{"compound": "Ti7N6", "space_group": "R-3", "method": "ML-r2SCAN", "modulus of rigidity (G) [GPa]": 166}